crystal, theory, result
"Fm3̄m Cu(110) covered by Fd3̄m ScNi₂(111), coincidence cell 2", ML-r2SCAN+rVV10, contact potential difference Φ(ScNi₂) − Φ(Cu) -0.11 eV
I41md NbAs(001) on Fm-3m ThP(100), ML-r2SCAN+rVV10, contact potential difference Φ(NbAs) − Φ(ThP) 1.28 eV
P4₁32 Nb₃Al₂C(100) covered by Pm3̄m ZrRh₃(111), ML-r2SCAN+rVV10, contact potential difference Φ(ZrRh₃) − Φ(Nb₃Al₂C) 0.49 eV
"R-3m PdCoO2(01-12) on Cmcm ZrSi(010), fit 2", ML-r2SCAN+rVV10, contact potential difference Φ(PdCoO₂) − Φ(ZrSi) 0.53 eV